Surrogate-model predictions

Compound; Symmetry; Case; Functional; Result
bixbyite In2O3; -; Br_O-O_i complex; ML-predicted HSE06; binding energy (positive if they attract) (Br_O(+1) + O_i(-2) → Br_O–O_i(-1)) 1.31 eV
rutile TiO2; -; hafnium replacing a titanium atom paired with an extra, interstitial copper atom; ML-estimated HSE06; energy gain upon Hf_Ti(0) + Cu_i(+2) → Hf_Ti–Cu_i(+2) 0.01 eV
zinc-blende AlAs; F-43m; C_Al-Ca_Al pair; surrogate HSE06; energy gain upon C_Al(+1) + Ca_Al(-1) → C_Al–Ca_Al(0) 0.86 eV
hexagonal GeO2; -; Al on Ge's site next to interstitial Cr; surrogate HSE06; neutral binding energy 3.98 eV
zinc-blende SiGe; -; W on Ge's site next to interstitial F, an ordered alloy; estimated HSE06; binding energy (attraction positive) for W_Ge(+2) + F_i(-1) → W_Ge–F_i(+1) 1.06 eV
2H-AlN; -; P at a site normally held by Al as a nearest neighbour of substitutional Ti on the Al site; ML-HSE06; binding energy (positive if they attract) (Fermi level at the conduction band's bottom) 0.44 eV
rutile SnO2; -; substitutional Ti on the Sn sublattice next to a K atom at an interstitial site; ML-HSE06; complex binding energy, Ti_Sn(+1) + K_i(+1) → Ti_Sn–K_i(+2) -0.01 eV
Si2N2O; Cmc21; interstitial F beside Be at a Si site; ML-predicted HSE06; binding energy (positive if they attract) (Fermi level at the valence band's top) 1.74 eV
α-Al2O3; R-3c; substitutional Ca on the Al site in the first coordination shell of Te at a site normally held by O; estimated HSE06; binding energy associated with Ca_Al(-1) + Te_O(+1) → Ca_Al–Te_O(0) 1.23 eV
β-Ga2O3; -; complex of Hf substituting for Ga and a single Hf atom replacing Ga at nearest-neighbour separation; ML-estimated HSE06; binding energy (positive if they attract) (between neutral defects) -0.32 eV
diamond (C); -; interstitial Cl beside Pt on the C site; ML-estimated HSE06; fixed-charge binding energy for Pt_C(0) + Cl_i(0) → Pt_C–Cl_i(0) 3.18 eV
litharge-type SnO; -; Al on Sn's site next to Hf on Sn's site; surrogate HSE06; binding energy (positive if they attract) (Al_Sn(-1) + Hf_Sn(0) → Al_Sn–Hf_Sn(-1)) 0.06 eV
hexagonal La2O3; -; nearest-neighbor pair of Si replacing a La atom and a Re_La substitution; estimated HSE06; charge-neutral pair binding energy 0.87 eV
wurtzite GaN; -; V_Ga-O_i complex; ML-HSE06; complex binding energy, v_Ga(-1) + O_i(0) → v_Ga–O_i(-1) 2.2 eV
polar orthorhombic HfO2; -; carbon at an oxygen site paired with sodium substituting for hafnium; ML-HSE06; defect-pair binding energy for C_O(+6) + Na_Hf(-1) → C_O–Na_Hf(+5) 3.51 eV
wurtzite BeO; -; vacancy of O next to interstitial Cl; ML-estimated HSE06; pair binding energy (v_O(+2) + Cl_i(+1) → v_O–Cl_i(+3)) -0.25 eV
alpha-quartz SiO2; P3221; Lu on Si's site next to interstitial Be; ML-predicted HSE06; binding energy associated with Lu_Si(-1) + Be_i(+2) → Lu_Si–Be_i(+1) 3.17 eV
InGaZnO4; P2/m; Fe_i-O_i pair, an ordered alloy; ML-estimated HSE06; neutral binding energy 1.38 eV
rhombohedral LaAlO3; -; Ge on La's site next to Mn on Al's site; estimated HSE06; stabilization energy of the pair in Ge_La(-3) + Mn_Al(-2) → Ge_La–Mn_Al(-5) -0.35 eV
cubic Y2O3; Ia-3; Fe_Y-N_O complex; ML-HSE06; binding energy (positive if they attract) (Fe_Y(0) + N_O(+2) → Fe_Y–N_O(+2)) 1.58 eV
β-trisilicon tetranitride; -; complex formed by a Si antisite on the N site and the vanadium interstitial; estimated HSE06; E_bind for neutral defects (> 0 is attractive) 3.08 eV
rock-salt MgO; -; Ge on the Mg site paired with a S atom occupying an O site; ML-HSE06; binding energy (positive if they attract) (between neutral defects) 0.68 eV
cubic GaSb; -; Li on Ga's site next to interstitial H; ML-predicted HSE06; complex binding energy, Li_Ga(-2) + H_i(+1) → Li_Ga–H_i(-1) 0.89 eV
cubic GaAs; -; nickel on the gallium site paired with sulfur in place of one arsenic atom; ML-HSE06; reaction energy gain for Ni_Ga(-1) + S_As(+1) → Ni_Ga–S_As(0) 0.53 eV
2H-MoS2; -; 1NN complex of a single B atom replacing Mo with an interstitial Be atom; ML-estimated HSE06; binding energy when E_F lies at the conduction band's bottom 2.62 eV
hafnon, HfSiO4; -; C_Si-Zr_Si pair; surrogate HSE06; charge-conserving binding energy for C_Si(-2) + Zr_Si(0) → C_Si–Zr_Si(-2) 0.96 eV
3C-SiC; -; substitutional Ge on the Si site immediately neighbouring a single B atom replacing Si; estimated HSE06; binding energy (Fermi level at mid-gap) 0 eV
HfZrO4; Pc; complex of substitutional carbon on the oxygen sublattice and a calcium atom occupying a hafnium site, an ordered alloy; ML-estimated HSE06; binding energy associated with C_O(+1) + Ca_Hf(-2) → C_O–Ca_Hf(-1) 0.74 eV
diamond-cubic Ge; -; Cu_i-F_i complex; surrogate HSE06; complex binding energy for total charge 0 0.46 eV
diamond cubic silicon; -; interstitial C atom next to an interstitial vanadium atom; ML-predicted HSE06; binding energy Eb for (C(i)-vanadium(i)) (q = +1) formed from C(i) (q = 0) + vanadium(i) (q = +1) (> 0 is attractive) 2.08 eV
zinc-blende InP; -; Cl at a P site paired with a Sb_In substitution; surrogate HSE06; binding energy (positive if they attract) (Cl_P(0) + Sb_In(+1) → Cl_P–Sb_In(+1)) 0.86 eV
fluorite CeO2; -; C substituting for Ce next to an O vacancy; ML-predicted HSE06; charge-conserving binding energy for C_Ce(-4) + v_O(0) → C_Ce–v_O(-4) 1.35 eV